Estimated by a model fitted to DFT

[ML-predicted r2SCAN+rVV10] Fm-3m NbC(100) on P42/mnm SnO2(110) (remark: this method failed a lab check: work of separation): work per unit area to separate the interface into two free surfaces = 1.2 J m-2
[ML-predicted r2SCAN+rVV10] Ca(111) in contact with Ti-terminated Ti2GaC(0001) (211 MAX type) (remark: this method has passed no lab check, and failed one on pairs that react): reversible work per unit area to separate the interface into two free surfaces = 2.1 J m-2
[ML-predicted r2SCAN+rVV10] P6/mmm LaGa2(0001) on I4/m Zr5Te4(100): work per unit area to separate the interface into two free surfaces = 1 J m-2
[ML-predicted r2SCAN+rVV10] Mo(110)/Hf2Ge(101) junction: work per unit area to separate the interface into two free surfaces = 4.4 J m-2
[ML-predicted r2SCAN+rVV10] Sb2Se3(100)/CaZrO3(010) junction: work per unit area to separate the interface into two free surfaces = 0.5 J m-2
[ML-predicted r2SCAN+rVV10] hexagonal Co(10-10)/CaZn2As2(0001) junction (remark: this method failed a lab check: work of separation): work per unit area to separate the interface into two free surfaces = 2 J m-2
[ML-predicted r2SCAN+rVV10] P63/mmc Tm(0001) on P213 CoSi(100): work per unit area to separate the interface into two free surfaces = 3.9 J m-2
[ML-predicted r2SCAN+rVV10] Mo2B(101)/WN(10-10) junction: work per unit area to separate the interface into two free surfaces = 3.3 J m-2
[ML-predicted r2SCAN+rVV10] ZrS(001)/WO3(001) junction (remark: this method failed a lab check: work of separation): work per unit area to separate the interface into two free surfaces = 1.3 J m-2
[ML-predicted r2SCAN+rVV10] NbB(010)/Nb(110) junction: work per unit area to separate the interface into two free surfaces = 4.4 J m-2
[ML-predicted r2SCAN+rVV10] ZrAl3(001)/LaS(100) junction: work per unit area to separate the interface into two free surfaces = 1.9 J m-2
[ML-predicted r2SCAN+rVV10] RuB2(100)/B6O(0001) junction (remark: this method failed a lab check: work of separation): work per unit area to separate the interface into two free surfaces = 4.1 J m-2
[ML-predicted r2SCAN+rVV10] Sr(001) in contact with MoO2(010) (tugarinovite type) (remark: this method has passed no lab check, and failed one on pairs that react): reversible work per unit area to separate the interface into two free surfaces = 2.3 J m-2
[ML-predicted r2SCAN+rVV10] V6Si5(010)/Th(100) junction: work per unit area to separate the interface into two free surfaces = 3 J m-2
[ML-predicted r2SCAN+rVV10] HoTl(110)/Ba3SnO(100) junction: work per unit area to separate the interface into two free surfaces = 1.4 J m-2
[ML-predicted r2SCAN+rVV10] TiTe2(0001)/CdSiAs2(110) junction (remark: this method failed a lab check: work of separation): work per unit area to separate the interface into two free surfaces = 0.2 J m-2